Task: estimate the ML-r2SCAN+rVV10 with HSE06 band edges result for monolayer WSe2 on Mo(110) (remark: this method failed a lab check).
Answer: n-type SBH 0.74 eV

Task: estimate the ML-r2SCAN+rVV10 with HSE06 band edges result for Y(0001)/ML MoS2 (remark: this method failed a lab check).
Answer: n-type SBH 0.53 eV

Q: What does ML-r2SCAN+rVV10 with HSE06 band edges give for monolayer WSe2 on CuZn(110) (remark: this method failed a lab check)?
A: The n-type SBH is 0.66 eV.

Q: What does ML-r2SCAN+rVV10 with HSE06 band edges give for Pd(111)/ML PtTe2 (remark: this method failed a lab check)?
A: The n-type SBH is 1.03 eV.

Q: What does ML-r2SCAN+rVV10 with HSE06 band edges give for Tl(10-10)/ML WSSe (Se side down) (remark: this method failed a lab check)?
A: The n-type SBH is 0.59 eV.

Task: estimate the ML-r2SCAN+rVV10 with HSE06 band edges result for monolayer ZrS3 on Cu(100) (remark: this method failed a lab check).
Answer: n-type SBH 0.25 eV

Task: estimate the ML-r2SCAN+rVV10 with HSE06 band edges result for Cd(0001)/ML BiOI (remark: this method failed a lab check).
Answer: n-type SBH -0.49 eV

Q: What does ML-r2SCAN+rVV10 with HSE06 band edges give for monolayer PtS2 on Ru(10-10) (remark: this method failed a lab check)?
A: The n-type SBH is 1.60 eV.